Estimated by a model fitted to DFT

{"compound": "3C-SiC", "space_group": "F-43m", "system": "complex of bismuth replacing a carbon atom and phosphorus at a silicon site", "method": "ML-predicted HSE06", "binding energy of the pair in charge state +1 [eV]": 0.59}
{"compound": "monoclinic HfO2", "system": "Mo replacing a Hf atom paired with an extra, interstitial Hf atom", "method": "ML-HSE06", "E_B (neutral) [eV]": 2.3}
{"compound": "monoclinic ZrO2", "system": "complex of La on the Zr site and Sn in place of one Zr atom", "method": "estimated HSE06", "binding energy (positive if they attract) (La_Zr(-1) + Sn_Zr(-2) → La_Zr–Sn_Zr(-3)) [eV]": -0.17}
{"compound": "wurtzite GaN", "space_group": "P63mc", "system": "Ca_Ga-Co_i complex", "method": "ML-estimated HSE06", "energy lowering upon pairing, Ca_Ga(-1) + Co_i(+1) → Ca_Ga–Co_i(0) [eV]": 0.81}